Estimated by a model fitted to DFT

| Crystal | Method | Remark | Work of separation W$_{sep}$ [J/m²] |
|---|---|---|---|
| P4/mmm MnPt(001)/C2/m CuAl(001) interface | estimated r²SCAN+rVV10 | - | 3.7 |
| Fm-3m HfN(100) on I4/mmm Rb2HgO2(001) | estimated r²SCAN+rVV10 | this method failed a lab check: work of separation | 1 |
| Pm-3m TmAu(100) on Fm-3m AgCl(100) | estimated r²SCAN+rVV10 | this method failed a lab check: work of separation | 2.3 |
| I4/m Ti5Te4(110) on Pna21 MgSiN2(010) | estimated r²SCAN+rVV10 | this method failed a lab check: work of separation | 1.1 |
| Fm-3m Ag(111) on P6/mmm VB2(10-12) | estimated r²SCAN+rVV10 | - | 2.4 |
| Fd$\bar{3}$m NdMg$_{2}$(110)/R$\bar{3}$m GaGeTe(0001) interface | estimated r²SCAN+rVV10 | this method failed a lab check: work of separation | 1 |
| Fm-3m Pt(100) on Pnma CaSnO3(010) | estimated r²SCAN+rVV10 | this method failed a lab check: work of separation | 2.1 |
| P63/mmc Ho(0001) on Fd-3m TiW(110) [bcc (110)] | estimated r²SCAN+rVV10 | - | 3.3 |
| P6$_{3}$/m Si$_{3}$N$_{4}$(10$\bar{1}$0)/F$\bar{4}$3m AgI(110) interface | estimated r²SCAN+rVV10 | - | 0.7 |
| Fm$\bar{3}$m NaH(100)/P2/c MgWO$_{4}$(110) interface | estimated r²SCAN+rVV10 | - | 0.6 |
| Mo(110)/Sc-terminated ScB$_{2}$(11$\bar{2}$1) | estimated r²SCAN+rVV10 | this method has passed no lab check, and failed one on pairs that react | 2.8 |
| Fm$\bar{3}$m InTe(111)/I4/mmm MoSi$_{2}$(110) interface | estimated r²SCAN+rVV10 | - | 1.7 |
| P$\bar{3}$m1 Ni$_{2}$In$_{3}$(0001)/P$\bar{3}$c1 Mg$_{4}$Ta$_{2}$O$_{9}$(0001) interface | estimated r²SCAN+rVV10 | this method failed a lab check: work of separation | 0.7 |
| P6$_{3}$/mmc Ru(10$\bar{1}$0)/Cmcm CaTi$_{2}$O$_{4}$(001) interface | estimated r²SCAN+rVV10 | - | 2.6 |
| I$\bar{4}$2d CuBS$_{2}$(103)/Fm$\bar{3}$m ZrO$_{2}$(110) interface | estimated r²SCAN+rVV10 | - | 0.7 |
| Fd$\bar{3}$m YIr$_{2}$(100)/R$\bar{3}$m Bi$_{2}$Se$_{3}$(0001) interface | estimated r²SCAN+rVV10 | this method failed a lab check: work of separation | 1.7 |
| Cmcm CrB(021)/Cmcm LaRh(010) interface | estimated r²SCAN+rVV10 | - | 3.6 |
| P3$_{1}$21 IrGe$_{4}$(10$\bar{1}$1)/Pa$\bar{3}$ PdSb$_{2}$(100) interface | estimated r²SCAN+rVV10 | - | 1.5 |
| Pm$\bar{3}$m LaZn(100)/P4/nmm BiOF(001) interface | estimated r²SCAN+rVV10 | this method failed a lab check: work of separation | 1.2 |
| P$\bar{3}$m1 Co$_{2}$AlSi$_{2}$(01$\bar{1}$1)/I4$_{1}$/a CaWO$_{4}$(001) interface | estimated r²SCAN+rVV10 | this method failed a lab check: work of separation | 0.9 |
| Pm$\bar{3}$m TiRe(110)/I4/mmm MoSi$_{2}$(101) interface | estimated r²SCAN+rVV10 | - | 4.9 |
| I4$_{1}$md NbP(001)/C2/m MgV$_{2}$O$_{6}$(001) interface | estimated r²SCAN+rVV10 | this method failed a lab check: work of separation | 2.8 |
| Mo(110)/PbO(001) | estimated r²SCAN+rVV10 | this method failed a lab check: a work of adhesion's change between two substrates | 1 |
| Pm-3m TmMg(100) on P6/mmm YB2(11-20) | estimated r²SCAN+rVV10 | - | 2.7 |